Machine-learning estimates, not calculations

[estimated r2SCAN] SiC, vacancy-mediated In_C (V_C partner) in the -1 charge state, 4H: migration barrier = 4.85 eV
[ML-predicted HSE06] diamond, complex of the S_C substitutional defect and an extra Na atom between lattice sites at nearest-neighbour separation: binding energy of the complex formed via S_C(-1) + Na_i(+1) → S_C–Na_i(0) = 2.54 eV
[ML-HSE06] monoclinic HfO2, Ca on Hf's site next to interstitial N: binding energy (positive if they attract) (Ca_Hf(-2) + N_i(+3) → Ca_Hf–N_i(+1)) = 2.37 eV
[ML-HSE06] monoclinic ZrO2 (P21/c), nearest-neighbor pair of a Na_i interstitial and a Cl interstitial: binding energy of the complex formed via Cl_i(-1) + Na_i(+1) → Cl_i–Na_i(0) = 0.57 eV
[ML-HSE06] ZB InP, As_P substitution next to an extra, interstitial H atom (remark: shallow levels aren't counted): position of the +1/-1 level above the VBM = 1.31 eV
[surrogate HSE06] GeO2, C interstitial [+4], rutile: migration energy = 1.33 eV
[ML-predicted HSE06] wurtzite ZnO (P63mc), Cl_O-P_O complex: neutral complex dissociation energy = 1.54 eV
[estimated HSE06] wurtzite AlN (P63mc), Mo on Al's site next to Ti on Al's site (remark: shallow levels aren't counted): transition level for +1/0 relative to the VBM = 3.34 eV
[surrogate HSE06] zinc-blende GaAs, complex of an extra, interstitial Cr atom and a N interstitial: binding energy, neutral complex from neutral partners = 1.55 eV
[estimated HSE06] anatase TiO2 (I41/amd), Te on O's site next to interstitial Co: binding energy of the neutral pair = 0.07 eV
[ML-estimated HSE06] sapphire (Al2O3), complex of substitutional Be on the Al sublattice and a V_Al vacancy (remark: shallow levels aren't counted): ε(-1/-2) above the valence band maximum = 1.85 eV
[surrogate r2SCAN] ZnTe (F-43m), Si interstitial [0], zinc-blende: rate-limiting migration barrier = 0.54 eV
[ML-HSE06] wurtzite GaN, Sc on Ga's site next to Sr on Ga's site: reaction energy gain for Sc_Ga(0) + Sr_Ga(0) → Sc_Ga–Sr_Ga(0) = 0.06 eV
[ML-predicted HSE06] HfZrO4 (Pc), single Ga atom replacing Zr paired with the Cd_Zr substitutional defect at nearest-neighbour distance, an ordered alloy (remark: shallow levels aren't counted): transition level above valence band (+2/+1) = 0.22 eV
[surrogate HSE06] crystalline InGaZnO4, with Ga and Zn ordered in rows, nearest-neighbour pair of an interstitial O atom and the La-on-Ga substitution (remark: shallow levels aren't counted): 0/-2 charge-state transition energy above the VBM = 2.56 eV
[surrogate HSE06] HfSiO4 (I41/amd), Ga on Si's site next to interstitial Na: binding energy when E_F lies at the conduction band's bottom = 0.33 eV